# Neural-network predictions for known or invented materials

[ML-r²SCAN+U] SiAsO4 (space group R3m): bulk modulus = 42.5 GPa